A fitted model's guesses for possibly hypothetical materials (not first-principles results)

Calculations on VPt$_8$ in No. 139 with ML-DFT (r2SCAN) yield an intensity reflection coefficient at 633 nm of 74.2 %.

Calculations on La2AgNd in #123 with ML-DFT (r2SCAN) yield an intensity reflection coefficient at 633 nm of 64.1 %.

Calculations on NbWNi$_2$ in No. 161 with ML-DFT (r2SCAN) yield an intensity reflection coefficient at 633 nm of 59.1 %.

Calculations on NRu$_2$Ga$_3$ in No. 63 with ML-DFT (r2SCAN) yield an intensity reflection coefficient at 633 nm of 52.3 %.

Calculations on YRhCu in No. 74 with ML-DFT (r2SCAN) yield an intensity reflection coefficient at 633 nm of 58.9 %.

Calculations on La$_2$Mg$_8$Ga$_4$TePd$_2$ in No. 8 with ML-DFT (r2SCAN) yield an intensity reflection coefficient at 633 nm of 58.8 %.

Calculations on La$_3$Mg$_8$Cu$_8$Ir$_4$ in No. 6 with ML-DFT (r2SCAN) yield an intensity reflection coefficient at 633 nm of 61.8 %.

With ML-DFT (r2SCAN), we obtain for MnAl$_9$Ga$_9$Rh$_9$ in No. 189 an intensity reflection coefficient at 633 nm of 49.8 %.

Calculations on Y2AsBr2 in P63/mmc with ML-DFT (r2SCAN) yield an intensity reflection coefficient at 633 nm of 20.5 %.

With ML-DFT (r2SCAN), we obtain for Sr2B3IrGe4 in P-4m2 an intensity reflection coefficient at 633 nm of 52.4 %.

With ML-DFT (r2SCAN), we obtain for Ti$_2$NbN$_3$ in No. 156 an intensity reflection coefficient at 633 nm of 71.5 %.

With ML-DFT (r2SCAN), we obtain for Ta$_2$AuAl in No. 139 an intensity reflection coefficient at 633 nm of 52.6 %.

With ML-DFT (r2SCAN), we obtain for Nb$_4$BTe$_5$ in No. 12 an intensity reflection coefficient at 633 nm of 44.2 %.

Calculations on BiSbTe in No. 129 with ML-r²SCAN+rVV10 yield an intensity reflection coefficient at 633 nm of 72.6 %.

With ML-DFT (r2SCAN), we obtain for EuSnP$_5$Rh in No. 20 an intensity reflection coefficient at 633 nm of 40.8 %.

With ML-DFT (r2SCAN), we obtain for BiMgGa$_2$ in No. 225 an intensity reflection coefficient at 633 nm of 77.0 %.

Calculations on Sn5PbS4 in I4/m with ML-r²SCAN+rVV10 yield an intensity reflection coefficient at 633 nm of 56.2 %.

With ML-DFT (r2SCAN), we obtain for Sr$_2$UTaSi$_5$Ir$_4$Ru$_2$ in No. 123 an intensity reflection coefficient at 633 nm of 47.8 %.

With ML-DFT (r2SCAN), we obtain for Dy3ZnO in Cmcm an intensity reflection coefficient at 633 nm of 52.7 %.

Calculations on HfNi4Pd in F-43m with ML-DFT (r2SCAN) yield an intensity reflection coefficient at 633 nm of 65.4 %.

Calculations on BaYAlGe in No. 38 with ML-DFT (r2SCAN) yield an intensity reflection coefficient at 633 nm of 43.1 %.

With ML-DFT (r2SCAN), we obtain for Be$_2$Cu$_3$ZnP$_4$ in No. 115 an intensity reflection coefficient at 633 nm of 32.7 %.

Calculations on NbAg$_6$GeSe$_5$ in No. 38 with ML-DFT (r2SCAN) yield an intensity reflection coefficient at 633 nm of 37.1 %.

Calculations on Zr2Ti3Re5Si2Ge3 in I4/mmm with ML-DFT (r2SCAN) yield an intensity reflection coefficient at 633 nm of 51.4 %.